At the ML-r2SCAN+rVV10 with HSE06 band edges level, the KBr(110) (rock salt structure)/Zn(0001) interface shows an n-type barrier height of 2.50 eV. At the ML-r²SCAN level, the Sn$_3$Fe/a-SiO$_2$ interface (remark: a learned potential made the glass; this method failed a lab check) shows a Φ$_m$,eff of 4.23 eV. At the ML-r²SCAN level, amorphous Ta-B-Ga (7 at.% B and 5 at.% Ga, balance Ta) (remark: a learned potential made the glass) shows a formation energy of 0.08 eV atom⁻¹. According to ML-r2SCAN+rVV10, Mg$_4$BAsSe$_4$ (Cmc2$_1$, orthorhombic) has a ΔH$_f$ of -1.02 eV atom⁻¹. At the ML model of a dielectric-dependent hybrid + SOC level, the β-Al$_{0.75}$Ga$_{1.25}$O$_3$–β-AlGaO$_3$ heterointerface, pseudomorphic on β-Ga$_2$O$_3$(010) (remark: this method failed a lab check) shows a VBO (β-Al$_{0.75}$Ga$_{1.25}$O$_3$ relative to β-AlGaO$_3$) of 0.03 eV. According to ML-r²SCAN, a (110)-oriented KTiBi surface (P4/nmm, tetragonal) has a work function of 2.72 eV. According to ML-r²SCAN, the (10-1) surface of Ag2CdSn (P21/m) has a work function of 4.23 eV. At the ML-r²SCAN level, a dilute Mg solute in In (I4/mmm) shows a solution enthalpy referenced to the pure solute element of -0.02 eV. At the ML-r2SCAN+rVV10 level, Li$_2$Ca$_2$ScMnP$_2$S$_{10}$ (C2, monoclinic) shows an estimated bandgap energy of 1.09 eV. According to ML-HSE06, Tb$_3$Sc$_6$Se$_2$S$_4$ (P2$_1$, monoclinic) (remark: 4f levels left out) has an estimated bandgap energy of 0.00 eV. At the ML-r2SCAN with HSE06 band edges level, the AlN(0001)–VAu$_2$ interface (remark: this method failed a lab check) shows an n-type barrier height of 2.60 eV. According to ML-r2SCAN+rVV10, amorphous Se-Sb-Ge (23 at.% Sb and 5 at.% Ge, balance Se) (remark: a learned potential made the glass) has an elastic modulus (E) of 17.5 GPa. At the ML-r²SCAN level, GeS2 (Pnma) shows a static relative permittivity of 9.2. At the ML-r²SCAN level, amorphous Si58Hf42 oxynitride with 33% N (remark: a learned potential made the glass) shows a zero-frequency dielectric constant of 11.1. According to ML-HSE06 + SOC, Ge/AlAs0.8125P0.125Sb0.0625 on Si0.5Ge0.5(001) (remark: this method failed a lab check) has a CBO (AlAs$_{0.8125}$P$_{0.125}$Sb$_{0.0625}$ relative to Ge) of -0.25 eV. According to ML-r2SCAN with HSE06 band edges, the Ge$_\text{Y}$ defect in Ca$_3$(YO$_3$)$_2$ (R$\bar{3}$c, rhombohedral) (remark: further charges may be stable) has a (0/−1) CTL above the VBM of 3.09 eV. According to ML-r²SCAN, Mg2CaBiO6 (P21/c) has an ω$_p$ of 0.74 eV. According to an ML model of a dielectric-dependent hybrid + SOC, PbTiO3/LaSc0.75In0.25O3 on NdScO3(001) (remark: this method failed a lab check) has a CBO (LaSc$_{0.75}$In$_{0.25}$O$_3$ relative to PbTiO$_3$) of 3.04 eV. At the ML-r²SCAN level, a (110)-oriented In$_4$Cu$_3$Al$_2$ surface (I4/mmm, tetragonal) shows a surface formation energy of 0.73 J/m². At the ML-r2SCAN+rVV10 level, the RhSi(110) (FeSi structure)/Ce(001) interface (remark: this method failed a lab check) shows an ideal work of separation (W$_{sep}$) of 3.21 J/m². At the ML-r²SCAN level, CsVRuO5 (P21/c) shows a ΔH$_f$ of -1.97 eV atom⁻¹. At the ML-r²SCAN level, Cs5KTi2O7 (P21) shows an ε$_∞$ of 3.01. At the ML-r2SCAN+rVV10, averaged at 300 K level, KScTiO$_4$ (Pmc2$_1$, orthorhombic) shows a direction-averaged hole mass of 2.70 m₀. At the ML-r²SCAN level, the Ti host with Pd solute at T = 750 K shows a free energy change per solute atom on segregation from the bulk to grain boundaries of -0.32 eV. According to ML-r²SCAN, ScVSi (P1, triclinic) has an ω$_p$ of 1.48 eV. At the ML-HSE06 level, Sb$_3$PBrO$_4$F$_3$ (P3, trigonal) shows an estimated bandgap energy of 4.72 eV. According to ML-HSE06 + SOC, the Si$_{0.75}$Ge$_{0.21875}$Sn$_{0.03125}$–Si$_{0.625}$Ge$_{0.375}$ heterointerface, pseudomorphic on Si$_{0.5}$Ge$_{0.5}$(001) (remark: this method failed a lab check) has a CBO (Si$_{0.625}$Ge$_{0.375}$ relative to Si$_{0.75}$Ge$_{0.21875}$Sn$_{0.03125}$) of 0.08 eV. At the ML-r2SCAN+U level, BaMn$_6$O$_{12}$ (C2/m, monoclinic) shows a hole mass of 5.5 m₀. At the ML-r2SCAN+rVV10 level, the Y$_2$Si$_2$O$_7$(111) (thortveitite structure)/AgMg(110) interface (remark: this method failed a lab check) shows an ideal work of separation (W$_{sep}$) of 0.89 J/m². According to ML-DD-RSH-CAM, the Ti$_\text{Y}$ defect in Y$_3$GaS$_6$ (Cmc2$_1$, orthorhombic) (remark: further charges may be stable) has a (+1/0) CTL above the VBM of 1.43 eV. At the ML-r2SCAN+rVV10 level, Ag2O (Pn-3m) shows an average LTC at 300 K excluding isotope scattering, from r2SCAN Boltzmann transport calculations of 1.99 W m-1 K-1. At the ML-r²SCAN level, NaAlCo$_2$Te$_4$O$_{13}$ (P$\bar{1}$, triclinic) shows an average electron effective mass of 13.1 m₀.